ML-DFT-r2SCAN gives Ti4YBN2 in P63/mmc a ρ(300 K) of 44 μΩ·cm.
ML-r2SCAN+U+rVV10 and HSE06 predicts that CdZrF6·5H2O in C2 has an electronic dielectric constant of 2.2.